ML-r2SCAN predicts that As1 O3 Rb1 (P212121) has a distance to the next valence band of 0.000 eV.
ML-r2SCAN predicts that Ba2 Ge2 Ni1 O1 S6 (P-421m) has an electron Frohlich coupling of 3.32.
ML-r²SCAN+rVV10 predicts that B2 Ba6 Mo1 O12 (Iba2) has a cohesive energy with spin-orbit coupling of 6.11 eV/atom.
ML-r²SCAN+rVV10 gives C22H26Br2Cl2O2 (P-1) an estimated gap slope with log volume of 0.86 eV.